Properties predicted by machine learning for real and hypothetical materials (not calculations).

formula; symmetry; system; theory; remark; result
TaNb6Al; Cmmm; (001) surface; ML-r2SCAN; -; surface energy per unit area 2.3 J/m2
NaBa2ReO6; P21/c, no. 14; -; ML-r2SCAN; -; effective mass of electrons 1.3 m_0
C18H18O4S2; C2, no. 5; -; ML-r2SCAN+rVV10; -; formation energy -0.2 eV atom⁻¹
RhPtGe2; Pmc21, no. 26; -; ML-LDA; -; predicted VBM–CBM gap 0.0 eV
Sr2Cu3PdGe4; P-4m2, no. 115; -; ML-r2SCAN; -; modulus of rigidity (G) 36 GPa
Cs3LaSb2O6; P-3m1; -; ML-r2SCAN+rVV10; -; modulus of rigidity (G) 23 GPa
La2ZnNiO6; R-3, no. 148; -; ML-r2SCAN; -; modulus of rigidity (G) 63 GPa
PdTa gate electrode on HfO2; -; -; ML-r2SCAN; "a learned potential made the glass; this method failed a lab check"; metal gate effective work function 4.0 eV
Bi (0001) bonded to La2SiO5 (−101); -; -; ML-r2SCAN+rVV10 with HSE06 band edges; -; n-type Schottky barrier height 3.3 eV
CoFeTe4; P21/c, no. 14; -; ML-HSE06; -; predicted VBM–CBM gap 0.0 eV
InTaCl8; P21/m, no. 11; -; ML-HSE06; -; clamped-ion dielectric permittivity ε(∞) 3.2
a-Si20.7Ti8.8Sr8.8O49.3N12.3; -; -; ML-r2SCAN; a learned potential made the glass; energy of formation per atom -2.7 eV atom⁻¹
CaZn7S8; F-43m; Ca vacancy, in the growth that favours it most; ML-r2SCAN with HSE06 band edges; further charges may be stable; defect formation energy with E_F halfway between the VBM and CBM 1.1 eV
Ba2B5O9(OH); P21/c, no. 14; -; ML-r2SCAN; -; effective mass of electrons 0.7 m_0
amorphous Si72Th24Al4 oxynitride with 31% N; -; -; an ML model of a learned potential; -; specific mass 3.7 g/cm³
bilayer SiP2S6; -; -; ML-r2SCAN+rVV10; this method failed a lab check; work of adhesion 0.26 J/m2
bilayer LaCuTe2Se6; -; -; ML-r2SCAN+rVV10; this method failed a lab check; work of adhesion 0.34 J/m2
amorphous arsenic-selenium-sulfur (29 at.% As, 37 at.% Se and 34 at.% S); -; -; ML-r2SCAN+rVV10; a learned potential made the glass; ΔE_form 0.0 eV atom⁻¹
a-SiC0.887 (density 2.411 g/cm³); -; -; ML-r2SCAN+rVV10; a learned potential made the glass; ΔE_form 0.3 eV atom⁻¹
a-Hf29.6Zr2.4Al1.7O66.4; -; -; ML-r2SCAN with HSE06's shift; "a learned potential made the glass; this method failed a lab check"; predicted band gap energy by the Tauc method 5.4 eV
La4Ir2Ni; C2/m, no. 12; -; ML-r2SCAN; -; ħω_p 3.1 eV
Ta2O5; Cm; Sm on Ta's site, in the growth that favours it most; ML-r2SCAN with HSE06 band edges; further charges may be stable; defect formation energy with E_F halfway between the VBM and CBM 2.7 eV
CoPt2S4; P-1, no. 2; -; ML-HSE06; -; predicted VBM–CBM gap 0.0 eV
Ho3NbO7; P21/c, no. 14; point defect W_Nb; ML-r2SCAN with HSE06 band edges; "further charges may be stable; 4f levels left out"; charge-state transition level (0/-) referenced to the VBM 4.1 eV
Sr2Mg3PdSn4; P-4m2, no. 115; -; ML-r2SCAN; -; predicted VBM–CBM gap 0.0 eV
In8As7N; F-43m, no. 216; point defect V_In (q = 0), In-rich; ML-r2SCAN; -; E_f 2.9 eV
NiB (010) contact to MgAl2O4 (100), coincidence cell 2; -; -; ML-r2SCAN+rVV10 with HSE06 band edges; this method failed a lab check; n-type Schottky barrier height 3.4 eV
KZn2AlTe4; I-42m, no. 121; -; ML-r2SCAN; -; r2SCAN-calculated ε_inf 6.7
K5TaO5; C2/m, no. 12; point defect V_Ta; ML-HSE06; further charges may be stable; charge-state transition level (0/-) referenced to the VBM 1.8 eV
amorphous Si63Sr37 oxynitride with 31% N; -; -; ML-r2SCAN; a learned potential made the glass; DC dielectric constant 9
TaIr3/CdSe (000-1) Schottky contact; -; -; ML-r2SCAN; -; interface energy 1.5 J/m2
In31GaN32; Pm-3m, no. 221; (111) facet, from the bulk band edges; ML-HSE06; -; ionisation energy 5.5 eV